Learned estimates of DFT results for known or invented materials (not calculations):

ML-DFT-r2SCAN predicts that the (210) surface of YAlO3 in Pm-3m (from the bulk band edges) has a VBM depth below vacuum of 5.7 eV.
ML-r2SCAN+rVV10 predicts that MgZn6CdS8 in No. 121 has a predicted band gap of 2.6 eV.